## amorphous Ge35Se46Te19
ML-r²SCAN with HSE06's shift results
remark: a learned potential made the glass; this method failed a lab check
estimated Tauc gap: 1.00 eV

## glassy Al21Si8.1La7.7Hf6O28.6N28.6
ML-r²SCAN with HSE06's shift results
remark: a learned potential made the glass; this method failed a lab check
estimated Tauc gap: 4.11 eV